Properties predicted by machine learning for known or invented materials.

rhombohedral Ba4LaTe8Y3 in R-3m, rhombohedral
functional: ML-r²SCAN+rVV10
plasma frequency: 3.67 eV

amorphous Si64Al29Fe7 oxide
functional: ML-r²SCAN
remark: a learned potential made the glass
static relative permittivity ε_r: 4.99

Y2Ru2Si in C2/c, (001) surface
functional: ML-r²SCAN
E_ads(C) from r2SCAN: 1.56 eV

trigonal F4NaTm(10-11) surface in P3, trigonal, from the bulk band edges
functional: ML-r²SCAN
remark: 4f levels left out
ionization potential (IP): 9.39 eV

tetragonal CdSe2Zn in I-42d, tetragonal, Pt-on-Zn substitution
functional: ML-r²SCAN+rVV10 with HSE06 band edges
remark: further charges may be stable
(+/0) charge transition level above the VBM: 0.48 eV

orthorhombic Pd5ScZn4(151) surface in Cmmm, orthorhombic
functional: ML-r²SCAN
workfunction: 4.38 eV

amorphous Si0.56Mg0.3Al0.14Ox
functional: ML-r²SCAN+rVV10
remark: a learned potential made the glass
volumetric mass density: 2.63 g/cm^3

HfSe2 monolayer on a ZrTe2 electrode
functional: ML-r²SCAN+rVV10
unrelaxed W_sep: 0.24 J m⁻²

monoclinic CsFe8N16RaZr6 in P2/m, monoclinic
functional: ML-r²SCAN
bulk modulus: 113 GPa

AlP0.4375As0.5625/GaSb0.0625As0.9375 interface grown on GaAs(001)
functional: ML-HSE06 + spin-orbit coupling
remark: this method failed a lab check
VBO (AlAs0.5625P0.4375 − GaAs0.9375Sb0.0625): -0.86 eV

cubic NaBr(100)/rhombohedral MgTiO3(10-14) stack
functional: ML-r²SCAN+rVV10 with HSE06 band edges
VBO (NaBr − MgTiO3): 0.97 eV

CoAl(110) coating on Ga2O3(01−12) (corundum type)
functional: ML-r²SCAN+rVV10 with HSE06 band edges
n-SBH: 0.96 eV

In0.25Ga0.75As0.75Sb0.25/In0.6875Al0.25Ga0.0625As0.9375P0.0625 interface grown on ZnTe(001)
functional: ML-HSE06 + spin-orbit coupling
remark: this method failed a lab check
CBO (In0.6875Al0.25Ga0.0625As0.9375P0.0625 − In0.25Ga0.75As0.75Sb0.25): 0.12 eV

amorphous Co65Y24B11
functional: ML-r²SCAN
remark: a learned potential made the glass; the modulus is about 15% above a fully relaxed glass's
modulus of elasticity in tension: 91 GPa

amorphous Si45Ga8Se47
functional: ML-r²SCAN+D3
remark: a learned potential made the glass
predicted electronic gap not counting tail states: 1.82 eV

monoclinic Ni6OV2 in P2_1/c, monoclinic
functional: ML-HSE
predicted band gap: 0.00 eV